C₁₂H₁₂CuN₂O₆S (space group C2/c) by ML-r2SCAN+rVV10 → vt 2.12 km/s